Surrogate-model predictions for materials that may not exist (not simulated directly).

ML-HSE06 predicts that monoclinic BaAl2(P2O7)2 [C2/c] has an ε∞ of 2.55.
ML-r²SCAN+rVV10 predicts that amorphous B58Zn24As18 oxide (remark: a learned potential made the glass) has a formation energy per atom of -2.12 eV per atom.
ML-HSE06 gives the (130) surface of Sr12Ge3Te4O2 [Pbam] (from the bulk band edges) an ionization potential (IP) of 2.59 eV.
ML-r2SCAN predicts that amorphous Hf39Al26Ba23Zr12 oxide (remark: a learned potential made the glass) has a low-frequency dielectric constant of 14.8.
ML-r2SCAN predicts that tetragonal Na2BeSiS4 [I-4] has an ε∞ (r2SCAN) of 4.09.
ML-r²SCAN+rVV10 with HSE06 band edges predicts that the 1L-GaTe/AuAl2(111) interface (remark: this method failed a lab check) has an electron injection barrier of 0.56 eV.
ML-r2SCAN gives monoclinic Tl2MoO6 [C2] a CBM effective mass of 0.52 m_e.
an ML model of the study of a defect (r²SCAN+rVV10, against HSE06's band edges) gives H at an interstitial site in tetragonal AgMg2AlTe4 [I-42m] (remark: further charges may be stable) an E_form (mid-gap Fermi level, growth conditions favoring the defect) of 1.76 eV.
ML-r²SCAN+rVV10 gives the (100) facet of cubic SnAs4S8 [F-43m] a surface energy per unit area of 0.24 J/m^2.
ML-r2SCAN predicts that a neutral Br vacancy in K4Na2Nb9Br3 [P4132] (Br-rich) has a ΔEf of 3.33 eV.
ML-r2SCAN predicts that SrGa5Ru3S4O12 [P21] has a hole effective mass of 11.0 m_e.
ML-r²SCAN with hybrid band edges gives amorphous Sc0.6Mg0.4O1.3 on InGaP2 (remark: a learned potential made the glass; this method failed a lab check) a conduction band discontinuity (Sc0.6Mg0.4O1.3 minus InGaP2) of 1.92 eV.